Approximate values from a learned model for real and hypothetical materials (not simulated directly):

A S_{N} center in monoclinic C4 N5 Rb1 (space group P2_1/c) was studied in ML-DD-RSH-CAM (remark: further charges may be stable), where its transition level above valence band (+1/0) equals 4.06 eV.